Estimated by a model fitted to DFT

compound  symmetry  system  functional  binding energy for E_F pinned at mid-gap [eV]
monoclinic HfO2  P21/c  Te on O's site next to interstitial Cu  estimated HSE06  0.76